Machine-learning estimates, not calculations

AgMg (110) on top of ZrSi (111) / ML-predicted r²SCAN+rVV10 (remark: this method has passed no lab check, and failed one on pairs that react) / interfacial cleavage energy: 2.08 J/m²
P4/mmm FeNi(100) on Pnma GeS(100) / ML-predicted r²SCAN+rVV10 (remark: this method failed a lab check: work of separation) / work of separation (WoS): 2.06 J/m²
HoTl (110) [Pm-3m] grown on ScPdSb (110) [F-43m] / ML-predicted r²SCAN+rVV10 (remark: this method failed a lab check: work of separation) / work of separation (WoS): 2.1 J/m²
Fm-3m CaF2(111) on Cmcm InBr(010) / ML-predicted r²SCAN+rVV10 / work of separation (WoS): 0.25 J/m²
TiB2 (10-11) [P6/mmm] grown on BaSnO3 (110) [Pm-3m] / ML-predicted r²SCAN+rVV10 (remark: this method failed a lab check: work of separation) / work of separation (WoS): 2.89 J/m²
BaMg2P2 (0001) [P-3m1] grown on AgCuS (001) [Cmcm] / ML-predicted r²SCAN+rVV10 / work of separation (WoS): 1.3 J/m²
Fm-3m CsF(110) on P4mm BaTiO3(100) / ML-predicted r²SCAN+rVV10 / work of separation (WoS): 0.88 J/m²
Te (10-10) [P3121] grown on Mg3Nb6O11 (11-20) [P-3m1] / ML-predicted r²SCAN+rVV10 / work of separation (WoS): 1.46 J/m²
CoSn2 (100) [I4/mcm] grown on ZrN (100) [Fm-3m] / ML-predicted r²SCAN+rVV10 / work of separation (WoS): 1.53 J/m²
I4/mmm TiH2(101) on R-3c RhF3(01-12) / ML-predicted r²SCAN+rVV10 (remark: this method failed a lab check: work of separation) / work of separation (WoS): 2.36 J/m²
Na (100) [Im-3m] grown on Ti5Te4 (110) [I4/m] / ML-predicted r²SCAN+rVV10 / work of separation (WoS): 0.56 J/m²
VN (100) [Fm-3m] grown on BPO4 (100) [I-4] / ML-predicted r²SCAN+rVV10 (remark: this method failed a lab check: work of separation) / work of separation (WoS): 0.47 J/m²